Rough figures, taken from calculations and perturbed at random.

This section concerns a vertical BiOBr/SnSe2 heterostructure of monolayers, whose barrier height for electrons going from SnSe2 to BiOBr in approximate r2SCAN+rVV10 with HSE06 band edges is 0.42 eV.
For reference, the approximate r2SCAN with HSE06 band edges Schottky barrier Φ_p for the InGaAs2 (110)–RhTe interface (remark: this method failed its lab check) is 0.02 eV.
The short answer is that the approximate r2SCAN+rVV10 work per unit area to separate the interface into two free surfaces for P213 PdGa(110) on I-42d CuInTe2(110) (remark: this method failed a lab check: work of separation) is 1.48 J/m^2.
According to approximate HSE06, the binding energy of the complex for neutral pair from neutral constituents (positive = bound) for Si on Sb's site next to Te on Sb's site in zinc-blende GaSb (F-43m) equals 0.9 eV.
Applied to the vacancy-yttrium pair (V_N–Y_Al) in aluminum nitride, approximate HSE06 gives the binding energy of the complex for Y_Al⁰ + V_N³⁺ → (Y_Al-V_N)³⁺ (positive = bound) as about 1.1 eV.
The approximate HSE06 prediction for the metastable E_CBM - E(6+/5+) of the sulfur-carbon pair (S_O–C_O) in monoclinic hafnium dioxide (P21/c) (remark: C_O–S_O(+6) may not be converged; a level of C_O–S_O may be missing) is 2.37 eV.
Approximate HSE06 E(0/−) - E_VBM for the hydrogen-chlorine pair (H_i–Cl_S) in 2H-tungsten disulphide (P63/mmc): 1.39 eV.
Going by approximate dielectric-dependent hybrid with spin–orbit coupling, the barrier height for holes going from β-AlIn0.25Ga0.75O3 to β-AlGaO3 for β-AlIn0.25Ga0.75O3/β-AlGaO3 on β-Ga2O3(010) (remark: this method failed a lab check: barrier for holes) should be about -0.07 eV.
In this work, the binding energy of the complex for Si_La⁺ + V_O⁺ → (Si_La-V_O)²⁺ (positive = bound) for the vacancy-silicon pair (V_O–Si_La) in hexagonal lanthanum(III) oxide at the approximate PBE0 level is 0.06 eV.
Here the metastable E(2+/+) - E_VBM for P on Si's site next to interstitial H in 3C-SiC (F-43m) is given by approximate HSE06 as 1.36 eV.
Here the barrier height for electrons going from CaF2 to Li3P for a Li3P (0001)/CaF2 (111) heterostructure is given by approximate r2SCAN+rVV10 with HSE06 band edges as -2.67 eV.
